Machine-learning estimates, not calculations

Compound & Theory & Remark & Result \\
\hline
film of ZrMo$_2$(110) on cubic germanium telluride (110) & ML-r2SCAN+rVV10 & this method failed a lab check: work of separation & interface separation energy 3.2 J m-2 \\
film of Ti$_2$GaC(0001) on Mg$_4$Ta$_2$O$_9$(0001) & ML-r2SCAN+rVV10 & this method failed a lab check: work of separation & interface separation energy 2.49 J m-2 \\
film of terbium arsenide (100) on V$_3$B$_4$(110) & ML-r2SCAN+rVV10 & - & interface separation energy 2.18 J m-2 \\
film of lanthanum monosulfide (100) on dihafnium silicide (211) & ML-r2SCAN+rVV10 & - & interface separation energy 1.65 J m-2 \\
film of InGaP$_2$(112) [zincblende (110)] on zinc gallate (110) & ML-r2SCAN+rVV10 & - & interface separation energy 1.32 J m-2 \\
C2/c BiVO4(010) on Cmcm MgTi2O5(110) & ML-r2SCAN+rVV10 & - & interface separation energy 1 J m-2 \\
P21/c MoO2(10-1) on Pm-3m ThRh3(111) & ML-r2SCAN+rVV10 & - & interface separation energy 2.58 J m-2 \\
cobalt(0001) on top of titanium disilicide (111) (C49 structure) & ML-r2SCAN+rVV10 & this method has passed no lab check, and failed one on pairs that react & work of interfacial separation per unit area 3.88 J m-2 \\
film of SrNb$_4$O$_6$(001) on YGe$_3$(001) & ML-r2SCAN+rVV10 & - & interface separation energy 1.24 J m-2 \\
film of Nb$_2$B$_3$(010) on copper zinc silicon sulfide (110) & ML-r2SCAN+rVV10 & this method failed a lab check: work of separation & interface separation energy 2.02 J m-2 \\
film of molybdenum diselenide (0001) on Ga$_4$GeO$_8$(20-1) & ML-r2SCAN+rVV10 & - & interface separation energy 0.3 J m-2 \\
film of tantalum diantimonide (10-1) on thorium monotelluride (111) & ML-r2SCAN+rVV10 & - & interface separation energy 2.33 J m-2 \\
Fm-3m Ni(100) on I41/a ZrGeO4(001) & ML-r2SCAN+rVV10 & this method failed a lab check: work of separation & interface separation energy 1.62 J m-2 \\
film of Zr$_2$Ni(101) on niobium-tin(100) & ML-r2SCAN+rVV10 & - & interface separation energy 3.8 J m-2 \\
film of NdHg(111) on CoPt(001) & ML-r2SCAN+rVV10 & - & interface separation energy 3.55 J m-2 \\
film of Cu$_3$Al(100) on YMg(100) & ML-r2SCAN+rVV10 & - & interface separation energy 2.49 J m-2 \\
film of strontium(10-11) on copper gallium diselenide (101) & ML-r2SCAN+rVV10 & this method failed a lab check: work of separation & interface separation energy 1.86 J m-2 \\
cerium(001) on top of indium tantalate (−111) (wolframite structure) & ML-r2SCAN+rVV10 & this method failed a lab check: a work of adhesion's change between two substrates & work of interfacial separation per unit area 2.87 J m-2 \\
film of zirconium dodecaboride (100) on tetragonal zirconia(100) & ML-r2SCAN+rVV10 & this method failed a lab check: work of separation & interface separation energy 1.87 J m-2 \\
film of Sr$_3$GaN$_3$(0001) on cubic zinc sulfide (111)B & ML-r2SCAN+rVV10 & - & interface separation energy 1.39 J m-2 \\
film of HoHg(100) on magnesium indium sulfide (100) & ML-r2SCAN+rVV10 & this method failed a lab check: work of separation & interface separation energy 3.16 J m-2 \\
film of Mo$_3$B$_2$(110) on BeO$_2$H$_2$(101) & ML-r2SCAN+rVV10 & this method failed a lab check: work of separation & interface separation energy 0.8 J m-2 \\
film of Co$_2$MnSn(111) on hafnium diboride (0001) & ML-r2SCAN+rVV10 & - & interface separation energy 5.01 J m-2 \\
film of Ti$_3$Ge(101) on iron diarsenide (010) & ML-r2SCAN+rVV10 & this method failed a lab check: work of separation & interface separation energy 3.03 J m-2 \\